Surrogate-model predictions

ML-estimated r²SCAN+rVV10 predicts that Pca2₁ HfO₂ (100) covered by Pm3̄n Nb₃Au (100) (remark: this method failed a lab check: work of separation) has an interfacial work of separation of 2.51 J/m^2.
ML-estimated r²SCAN+rVV10 gives Pm3̄m ZrIr₃ (110) covered by Fm3̄m HoTe (100) an interfacial work of separation of 2.91 J/m^2.
ML-estimated r²SCAN+rVV10 predicts that P6₃/mmc Ti₂GaN (0001) covered by P6/mmm HfB₂ (112̄0) has an interfacial work of separation of 4.81 J/m^2.
ML-estimated r²SCAN+rVV10 gives I4/mmm Pt₂Si (100) covered by Fm3̄m InTe (100) an interfacial work of separation of 1.35 J/m^2.
ML-estimated r²SCAN+rVV10 predicts that Fm3̄m Cu (111) covered by Pm3̄m VTc (110) has an interfacial work of separation of 3.95 J/m^2.
ML-estimated r²SCAN+rVV10 predicts that Pm3̄m AuZn (111) covered by P6/mmm YCu₅ (0001) has an interfacial work of separation of 2.89 J/m^2.
ML-estimated r²SCAN+rVV10 gives P3̄1m BaSb₂O₆ (101̄2) covered by Fm3̄m Ir₂P (100) (remark: this method failed a lab check: work of separation) an interfacial work of separation of 1.71 J/m^2.
ML-estimated r²SCAN+rVV10 predicts that Pm3̄m BaZrO₃ (100) covered by F4̄3m InAs (100) has an interfacial work of separation of 1.11 J/m^2.
ML-estimated r²SCAN+rVV10 predicts that Pn3̄m SiC₂N₄ (100) covered by F4̄3m GaN (100) has an interfacial work of separation of 2.55 J/m^2.
ML-estimated r²SCAN+rVV10 predicts that Fm-3m Ir(110) on P-6m2 GaSe(0001) (remark: this method failed a lab check: work of separation) has an interfacial work of separation of 1.26 J/m^2.
ML-estimated r²SCAN+rVV10 gives I4/mcm Hf₂Si (001) covered by Fd3̄m YPt₂ (111) an interfacial work of separation of 4.38 J/m^2.
ML-estimated r²SCAN+rVV10 predicts that Pnnm PtGe₂ (110) covered by Fm3̄m Ni (110) has an interfacial work of separation of 3.48 J/m^2.
ML-estimated r²SCAN+rVV10 predicts that I4/mmm Pr₂O₂Te (101) covered by P6₃/mmc Be (0001) (remark: this method failed a lab check: work of separation) has an interfacial work of separation of 0.85 J/m^2.
ML-estimated r²SCAN+rVV10 gives P3̄m1 MgAl₂C₂ (0001) covered by R32 Ni₃S₂ (101̄1) (remark: this method failed a lab check: work of separation) an interfacial work of separation of 1.41 J/m^2.
ML-estimated r²SCAN+rVV10 gives Pm-3n V3Si(111) on P-3m1 Nd2O3(0001) (remark: this method failed a lab check: work of separation) an interfacial work of separation of 2.7 J/m^2.
ML-estimated r²SCAN+rVV10 predicts that Pm3̄n V₃Si (100) covered by Pm3̄m NbIr₃ (111) has an interfacial work of separation of 5.37 J/m^2.